{"compound": "CdS(0001)–InP₃ interface", "method": "ML-r2SCAN with HSE06 band edges", "remark": "this method failed a lab check", "Φ_Bn [eV]": 0.27}
{"compound": "a-Si₀.₆Sr₀.₄O₀.₉₅₆N₀.₄₂₉", "method": "ML-HSE06", "remark": "a learned potential made the glass", "predicted electronic gap counting tail states [eV]": 4.08}
{"compound": "Sr2AlBiSe5", "space_group": "P63mc", "method": "ML-r2SCAN+rVV10", "ΔH_f [eV per atom]": -1.44}
{"compound": "(202̄5)-oriented rhombohedral Li₄BaAs₂ surface", "space_group": "R3̄m", "method": "ML-PBEsol", "surface energy σ [J m⁻²]": 0.56}
{"compound": "Zr(0001)/X1 oxyorthosilicate-type La₂SiO₅(1̄01) stack", "method": "ML-r2SCAN+rVV10", "remark": "this method failed a lab check", "ideal work of separation [J m⁻²]": 1.64}
{"compound": "orthorhombic Sr₄AuN₂", "space_group": "Cmcm", "method": "ML-r²SCAN", "average linear thermal expansion coefficient at 300 K [ppm/°C]": 15.7}
{"compound": "monoclinic Sr₃Pt₄Si₂", "space_group": "C2/m", "method": "ML-r²SCAN", "shear modulus [GPa]": 26.9}
{"compound": "orthorhombic Y₂FeRh₄B₄", "space_group": "Fmmm", "method": "ML-r²SCAN", "predicted electronic band gap [eV]": 0.00}